Ca2ThSi4 (space group Immm) by ML-r²SCAN → ΔEf -0.60 eV/atom
Li2V3B11 (space group Pnma) by ML-r²SCAN → ΔEf -0.51 eV/atom
Na2Mn9FeAgI21Br9 (space group P3) by ML-r2SCAN+U+rVV10 → ΔEf -0.77 eV/atom
Mg4Al2GeAs2P4 (space group P-1) by ML-r²SCAN → ΔEf -0.58 eV/atom
Re3Al6Hg2B16 (space group Immm) by ML-r²SCAN → ΔEf -0.17 eV/atom
Sr2ZnCoO4 (space group Pmc21) by ML-r2SCAN+U → ΔEf -2.26 eV/atom
La2Sb (space group Pnma) by ML-r2SCAN+rVV10 → ΔEf -1.03 eV/atom
ZrScNi8Sn16 (space group I4/mmm) by ML-r²SCAN → ΔEf -0.17 eV/atom